Compound & Symmetry & Case & Method & Remark & Result \\
\hline
melt-quenched amorphous GeSbTe (atomic ratio Ge:Sb:Te = 25:19:56) & - & - & ML-r²SCAN with HSE06's shift & a learned potential made the glass; this method failed a lab check & predicted band gap energy by the Tauc method 0.52 eV \\
amorphous Ge27Te20Si10Se43 & - & - & ML-r²SCAN+D3 & a learned potential made the glass & per-atom formation energy -0.15 eV per atom \\
LaFeGeO5 & C2/c & - & ML-r²SCAN & - & shear modulus of elasticity 46.6 GPa \\
Si(111) surface & Fm-3m, No. 225 & - & ML-RPBE & - & RPBE ΔE$_{ads}$(*N) -0.12 eV \\
Hg$_2$Hf$_2$O$_8$·H$_2$O & C2/c, No. 15 & - & ML-r²SCAN+rVV10 & - & electron effective mass 0.74 mₑ \\
CaSi2Se5 & Pbam & (010) surface & ML-r²SCAN & - & VBM depth below vacuum 5.86 eV \\
CdGa$_4$Sb$_4$Te & Imm2, No. 44 & - & ML-HSE & - & predicted energy gap 0.83 eV \\
Ir(001) on top of fluorite-structured BaF$_2$(111) & - & - & ML-r²SCAN+rVV10 & this method failed a lab check & interfacial work of separation 0.66 J m⁻² \\
1L HfS$_2$/Sc(10-10) interface & - & - & ML-r²SCAN+rVV10 with HSE06 band edges & this method failed a lab check & barrier height Φ$_{Bn}$ 0.46 eV \\
Ba-Mg-Ag compound BaMg$_8$Ag$_4$ & I4/mmm, No. 139 & - & ML-r²SCAN & - & E$_{form}$ -0.14 eV per atom \\
CdSe/In$_{0.8125}$Ga$_{0.1875}$P heterojunction, pseudomorphic on In$_{0.375}$Ga$_{0.625}$As(001) & - & - & ML-HSE06+SOC & this method failed a lab check & VBM of the first layer relative to the second layer -0.22 eV \\
Ba3Ga3N5 & P-1 & - & ML-HSE & - & optical dielectric constant 5.73 \\
copper beryllium cobalt oxide (CuBe$_3$CoO$_5$) & R3m, No. 160 & - & ML-r²SCAN+U and HSE06 & - & static dielectric constant ε$_0$ 7.8 \\
Ni$_2$GeSi & Pmn2$_1$, No. 31 & (Ge_Si + Si_Ge) defect complex, charge: 0 & ML-r²SCAN & - & antisite pair formation energy (nearby sites) 0.05 eV \\
palladium osmium aluminum boride (Pd$_{15}$OsAl$_{15}$B) & Cm, No. 8 & - & ML-r²SCAN & - & E$_{form}$ -0.79 eV per atom \\
La4Th11ZrSeS22 & Cmme & - & ML-r²SCAN & - & E$_{form}$ -2.26 eV per atom \\